Rough figures, taken from calculations and perturbed at random

approximate DFT-HSE06 run on HfZrO₄ (hafnium zirconate) [Pc], aluminum-on-hafnium substitution paired with a lanthanum-on-zirconium substitution, alloy with ordered site occupancy (remark: the host may rearrange around Al_Hf–La_Zr(+1); a lower state of Al_Hf–La_Zr(+1) may be missing; Al_Hf–La_Zr(0) can rearrange into a lower defect; the host may rearrange around Al_Hf–La_Zr(0); Al_Hf–La_Zr can rearrange into a lower defect) finished: transition level above valence band (+1/0) = 0.82 eV
approximate DFT-r2SCAN run on diamond-cubic elemental silicon, migration of the Al_Si–Vac_Si pair, q=-1 (remark: In r2SCAN, at the lowest form, the triplet lies only +0.06 eV from the closed shell before it relaxes, and it has a path only in the smaller cell) finished: migration barrier (in all three dimensions) = 1.08 eV
approximate DFT-r2SCAN run on wurtzite gallium(III) nitride, hydrogen diffusing interstitially, q=+1 finished: migration barrier (within the (0 0 1) plane) = 0.83 eV
approximate DFT-HSE06 run on wurtzite zinc(II) oxide, copper-on-zinc substitution paired with a lithium-on-zinc substitution (remark: Li_Zn probably holds its hole too weakly here) finished: binding energy (positive if they attract) (Cu_Zn(0) + Li_Zn(-1) → Cu_Zn–Li_Zn(-1)) = -0.22 eV
approximate DFT-HSE06 run on diamond-cubic germanium, substitutional aluminum paired with substitutional aluminum finished: binding energy (positive if they attract) (Al_Ge(-1) + Al_Ge(-1) → Al_Ge–Al_Ge(-2)) = -0.88 eV
approximate DFT-HSE06 run on monoclinic hafnium dioxide [P2₁/c], aluminum-on-hafnium substitution paired with a nitrogen-on-oxygen substitution finished: binding energy (positive if they attract) (Fermi level at mid-gap) = -0.21 eV
approximate DFT-HSE06 run on wurtzite AlN [P63mc], O on N's site next to a vacancy of N (remark: O_N–v_N(+4) may not be converged) finished: binding energy (positive if they attract) (O_N(+1) + v_N(+3) → O_N–v_N(+4)) = -1.85 eV
approximate DFT-HSE06 run on anatase TiO2 [I41/amd], Al on Ti's site next to N on O's site finished: transition level above valence band (+4/+1) = 2.51 eV
approximate DFT-HSE06 run on baddeleyite (zirconium oxide), chlorine-on-oxygen substitution paired with the oxygen self-interstitial finished: binding energy (positive if they attract) (Cl_O(0) + O_i(-2) → Cl_O–O_i(-2)) = 1.17 eV
approximate DFT-r2SCAN run on rutile stannic oxide, germanium diffusing interstitially, q=+4 finished: migration barrier (along [0 0 1]) = 0.07 eV
approximate DFT-HSE06 run on cubic yttrium(III) oxide [Ia3̄], calcium-on-yttrium substitution paired with an yttrium vacancy defect (remark: Ca_Y–v_Y(-4) may not be converged) finished: binding energy (positive if they attract) (Ca_Y(-1) + v_Y(-3) → Ca_Y–v_Y(-4)) = -0.94 eV
approximate DFT-HSE06 run on molybdenite (molybdenum(IV) sulfide) [P6₃/mmc], phosphorus-on-sulfur substitution paired with a molybdenum vacancy defect (remark: P_S–v_Mo(0) can rearrange into a lower defect; P_S–v_Mo can rearrange into a lower defect) finished: binding energy (positive if they attract) (between neutral defects) = 2.2 eV
approximate DFT-HSE06 run on InGaZnO₄ (indium gallium zinc oxide) [P2/m], lithium-on-zinc substitution paired with fluorine in an interstitial position, alloy with ordered site occupancy (remark: Li_Zn–F_i can rearrange into a lower defect) finished: transition level above valence band (-1/-2) = 1.86 eV
approximate DFT-HSE06 run on tetragonal strontium titanium oxide, sodium-on-strontium substitution paired with a niobium-on-titanium substitution (remark: sensitive to the host's soft mode; the perfect host can distort, which the reference lacks) finished: binding energy (positive if they attract) (Fermi level at mid-gap) = 0.23 eV
approximate DFT-HSE06 run on alpha-quartz silicon dioxide, carbon-on-silicon substitution paired with a magnesium-on-silicon substitution (remark: C_Si–Mg_Si(+2) can rearrange into a lower defect; the host may rearrange around C_Si–Mg_Si(+2); the host may rearrange around C_Si–Mg_Si(+1); C_Si–Mg_Si can rearrange into a lower defect) finished: transition level above valence band (+2/+1) = 0.09 eV
approximate DFT-HSE06 run on hexagonal lanthanum(III) oxide [P3̄m1], nitrogen-on-oxygen substitution paired with an yttrium-on-lanthanum substitution (remark: the host may rearrange around N_O–Y_La(+4); N_O(+4) may not be converged) finished: binding energy (positive if they attract) (N_O(+4) + Y_La(0) → N_O–Y_La(+4)) = 0.74 eV